Estimated by a model fitted to DFT

| crystal | symmetry | case | functional | remark | result |
|---|---|---|---|---|---|
| 4H-SiC | P63mc | F on C's site next to Se on Si's site | ML-predicted HSE | shallow levels aren't counted | transition level above valence band (0/-1) 2.89 eV |
| IGZO | No. 10 | Be(In)-Be(In), long-range-ordered alloy | ML-HSE | shallow levels aren't counted | transition level above valence band (-1/-2) 1.36 eV |